A fitted model's guesses for materials that may not exist:

Sb4Mo3SO20 in R32, No. 155 by ML-r2SCAN+rVV10 → effective mass of electrons 2.7 m_0
non-crystalline (Y2O3)0.24(SiO2)0.45(Al2O3)0.178(Ta2O5)0.132 by an ML model of a learned potential → mass density 4.5 g/cm3
La2B8O15 in P2/c, No. 13 by ML-HSE → predicted energy gap 7.1 eV
β-Al0.25In0.25Ga1.5O3/β-Al0.75Ga1.25O3 interface, strained to β-Al0.75Ga1.25O3 (001) by an ML model of a dielectric-dependent hybrid + spin-orbit coupling (remark: this method failed a lab check) → VBO (β-Al0.25In0.25Ga1.5O3 − β-Al0.75Ga1.25O3) 0.1 eV
PdZn3 in Pm-3m, No. 221 by ML-r²SCAN (remark: without LO-TO splitting) → highest Γ-point phonon frequency 203 cm-1
LiEuBO3 in C2/m, No. 12 by ML-r²SCAN → mh* 25 m_0
K2EuNpTl2O6 in C2/m, No. 12 by ML-r²SCAN → predicted energy gap 0.3 eV
MgGe2O5 in P-1, No. 2, Cr at the Mg position (Cr_Mg) by ML-r2SCAN with HSE06 band edges (remark: further charges may be stable) → (1+/0) defect level above the top of the valence band 3.9 eV
interface between ZrNi2Si2 and diamond(110) by ML-r²SCAN → interfacial energy σ 4.0 J m-2
InAl2As3 in Cc by ML-r2SCAN+rVV10, quasi-harmonic to first order → direction-averaged linear expansion coefficient αL(300 K) computed with the r2SCAN functional 5 ×10⁻⁶ K⁻¹
SrMg14CoSn in P63/mmc, No. 194 by ML-r²SCAN (remark: without LO-TO splitting) → highest Γ-point phonon frequency 318 cm-1
amorphous Fe58Si20Zr22 by ML-r²SCAN (remark: a learned potential made the glass) → mass density 6.7 g/cm3
NaNi2AlO6 in C2/m, No. 12, pair of Na_Al and Al_Na antisite defects, charge: 0 by ML-r2SCAN+U → energy cost of swapping two nearby atoms 3.2 eV
Sc in P63/mmc, No. 194, dilute solid solution of ruthenium by ML-r²SCAN → E_sol relative to the pure solute element -0.3 eV
non-crystalline (HfO2)0.809(La2O3)0.064(ZrO2)0.128 by ML-r2SCAN with HSE06's shift (remark: a learned potential made the glass; this method failed a lab check) → predicted Tauc optical gap 5.4 eV
Ca2Bi2O2S3 in C2/m, No. 12 by ML-HSE06 with spin-orbit coupling where it matters, over all directions → effective mass of electrons 0.5 m_0
Y4BiPSe2 in P2/m, No. 10 by ML-HSE → predicted energy gap 0.0 eV
CsSmCdTe3 in R-3, temperature: 300 by ML-r²SCAN → average lattice thermal conductivity κL at room temperature without isotope scattering (Boltzmann transport equation, r2SCAN) 0.7 W/m-K
Ti3NiRu2 in Cmcm by ML-r²SCAN → formation energy from the elements -0.6 eV per atom
CsLaMnS3 in Cmcm, No. 63 by ML-r2SCAN+rVV10 → effective mass of electrons 2.7 m_0
In0.5Ga0.5As/GaAs interface, strained to InP (001) by ML-HSE06 + spin-orbit coupling (remark: this method failed a lab check) → VBO (In0.5Ga0.5As − GaAs) -0.2 eV
MnCr2SrTe6(2-1-16) surface in R-3, No. 148 by ML-r²SCAN → surface formation energy 0.4 J m-2
TiAg2Al5 in P4/nmm, No. 129 by ML-r²SCAN → shear modulus G 59 GPa
LiScZr15O31 in P1 by ML-r²SCAN → effective mass of electrons 7 m_0
PdS2 in P-3m1, No. 164 by ML-r²SCAN → electronic part of the relative permittivity at the r²SCAN level 24
Al2Si4O10(O2) in P-1, No. 2, neutral O vacancy (V_O), O-rich limit by ML-r2SCAN+rVV10 → E_form 2.7 eV
SnGeTe3(010) surface in P2/c, No. 13, from the bulk band edges by ML-HSE → ionization energy 5.0 eV
1L-SnSe supported on Td-WTe2 by ML-r2SCAN+rVV10 with HSE06 band edges (remark: this method failed a lab check) → Ec − EF at the interface 1.3 eV
interface between BeAu and InAlAs2(110) by ML-r2SCAN with HSE06 band edges (remark: this method failed a lab check) → Ec − EF at the interface 0.6 eV
Ni2RhTe6(10-10) surface in P-31m, No. 162 by ML-r2SCAN+rVV10 → work function Φ 4.9 eV
Ca2RaCoSi4O12 in P-1, No. 2, at T = 300 K by ML-r2SCAN+U → phonon thermal conductivity of the isotopically pure crystal 2.5 W/m-K
BaTiO3/K0.5Ag0.5NbO3 interface, strained to Ba0.5Sr0.5TiO3 (001) by an ML model of a dielectric-dependent hybrid + spin-orbit coupling (remark: this method failed a lab check) → VBO (BaTiO3 − K0.5Ag0.5NbO3) -0.1 eV